# Values estimated by a neural network for possibly hypothetical materials (not first-principles results)

monoclinic LiK2BS3 (C2) / ML-r2SCAN+rVV10, without spin-orbit coupling, over all directions / m_e*: 2.06 m_e